CsLiPb2I6 (space group P21/m) by ML-r²SCAN+rVV10 -> ΔHf -1.07 eV atom⁻¹
rhombohedral K8Bi8Te8Se7O (space group #160), (01-18)-oriented surface by an ML model of the study of adsorption in HSE06+D4 (starting from r²SCAN+rVV10's structures) -> E_ads(O) from HSE06+D4 1.49 eV
orthorhombic Ca3Ag (space group #63) by ML-DFT (PBEsol) -> G-modulus 9.6 GPa
SrAgSF (space group P4/nmm), (110) surface, from the bulk band edges by ML-HSE06 hybrid DFT -> ionization energy 4.97 eV
H impurity in HCP Co at T = 900 K by ML-r2SCAN meta-GGA -> free energy of grain boundary segregation -0.16 eV
rhombohedral LiPbF3 (space group #161) by ML-r2SCAN meta-GGA -> ion-clamped dielectric constant (r²SCAN) 3.11
tetragonal SrP4O9 (space group #109) by ML-r²SCAN+U -> average linear thermal expansion coefficient at 300 K 10.8 10⁻⁶/K
monoclinic PbBi4S7 (space group #12) by ML-r²SCAN+rVV10 -> bulk modulus K 40.0 GPa